Estimated by a model fitted to DFT

Q: What does surrogate HSE06 give for a Cr–C defect pair (Cr_C–C_i) in 4H-SiC in P63mc?
A: The binding energy (positive if they attract) (Fermi level at mid-gap) is 1.96 eV.

Task: estimate the ML-predicted HSE06 result for C on N's site next to interstitial F in wurtzite GaN in P63mc.
Answer: binding energy (positive if they attract) (C_N(+1) + F_i(+1) → C_N–F_i(+2)) 2.68 eV

Q: What does ML-estimated HSE06 give for a Mo–Ni defect pair (Mo_Ga–Ni_i) in monoclinic Ga2O3?
A: The binding energy (positive if they attract) (Mo_Ga(0) + Ni_i(0) → Mo_Ga–Ni_i(0)) is 0.36 eV.

Q: What does ML-estimated HSE06 give for a Ba–Na defect pair (Ba_In–Na_i) in ZnGaInO4 in P2/m (an ordered alloy)?
A: The binding energy (positive if they attract) (Ba_In(-1) + Na_i(+1) → Ba_In–Na_i(0)) is 0.5 eV.